## SrRh2CdO6 (P2_1/c)
ML-HSE06 hybrid DFT results
predicted band gap: 0.81 eV

## Au(111) on WO3(010) (monoclinic tungsten trioxide structure)
ML-r²SCAN+rVV10 with HSE06 band edges results
φBn: 0.19 eV

## LiY3O5 (Pna21)
ML-r2SCAN meta-GGA results
effective mass of holes: 3.9 mₑ

## CaNi4P2 (P4_2/mnm)
ML-r2SCAN meta-GGA results
ωp: 3.13 eV

## cubic CsCl(110)/tetragonal BaSrTi2O6(100) [perovskite (110)] heterointerface
ML-r²SCAN+rVV10 with HSE06 band edges results
valence band step from BaSrTi2O6 to CsCl: -1.08 eV

## BaRu2SiAs(001) surface (P4/nmm)
ML-r2SCAN meta-GGA results
E_surf: 0.53 J m⁻²

## monolayer GeS contacted by In(001)
ML-r²SCAN+rVV10 with HSE06 band edges results
remark: this method failed a lab check
φBn: 0.85 eV

## Ti3TaNi2 (I-42d)
ML-r2SCAN meta-GGA results
ωp: 2.15 eV

## junction between β-Al0.75In0.25GaO3 and β-Al1.5In0.5O3 on a (−201) β-Ga2O3 substrate
an ML model of a dielectric-dependent hybrid + spin-orbit coupling results
remark: this method failed a lab check
conduction band step from β-Al0.75In0.25GaO3 to β-Al1.5In0.5O3: 0.49 eV

## Hf0.6Si0.4O2 in contact with monolayer MoS2
ML-r²SCAN with hybrid band edges results
remark: a learned potential made the glass; this method failed a lab check
conduction band discontinuity (Hf0.6Si0.4O2 relative to MoS2): 2.45 eV

## SrInMn2O5 (P4/mmm)
ML-HSE06 hybrid DFT results
predicted band gap: 0.07 eV

## ZnGa2SiAs4 (I-42m), substitutional W on the Zn site
ML-r²SCAN with HSE06 band edges results
remark: further charges may be stable
(0/−) charge transition level above the VBM: 1.41 eV

## AlNbO4 in contact with GaAs
ML-r²SCAN with hybrid band edges results
remark: a learned potential made the glass; this method failed a lab check
conduction band discontinuity (AlNbO4 relative to GaAs): 1.06 eV

## MnNi4Rh (C2/m)
ML-r2SCAN meta-GGA results
shear modulus of elasticity: 91 GPa

## La2Ni17 (P6_3/mmc)
ML-r2SCAN meta-GGA results
predicted band gap: 0.00 eV

## Hf3ScV4Ru5 (P21/c)
ML-r2SCAN meta-GGA results
ΔHf: -0.48 eV per atom

## Ti13Bi8Pt4N4 (P-1)
ML-r²SCAN, quasi-harmonic to first order results
r²SCAN orientation-averaged coefficient of linear thermal expansion at 300 K: 11.1 ppm/K

## Na2Se2O5(001) surface (P2_1/m), from the bulk band edges
ML-HSE06 hybrid DFT results
VBM depth below vacuum: 6.57 eV

## CsErO2 (I-42d)
ML-r²SCAN, quasi-harmonic to first order results
r²SCAN orientation-averaged coefficient of linear thermal expansion at 300 K: 8.2 ppm/K

## amorphous Hf54N30Ti16 oxide
ML-r²SCAN+rVV10 results
remark: a learned potential made the glass
density ρ: 7.03 g/cm³

## crystalline W3Ir gate electrode on ZrO2, interfacial oxygen 7 nm⁻²
ML-r2SCAN meta-GGA results
remark: a learned potential made the glass; this method failed a lab check
effective work function: 4.68 eV

## monolayer ZrS2 on Mo(111)
ML-r²SCAN+rVV10 results
energy per unit area to separate the interface into unrelaxed slabs: 2.56 J m⁻²

## monolayer WSi2N4 contacted by Mo(111)
ML-r²SCAN+rVV10 with HSE06 band edges results
remark: this method failed a lab check
φBn: 0.26 eV

## Y2O2(O2) (C2/m), (11-1) slab
an ML model of the study of adsorption in HSE06 (starting from r²SCAN's structures) results
energy of adsorption of OH from the Heyd–Scuseria–Ernzerhof (HSE06) functional: 1.47 eV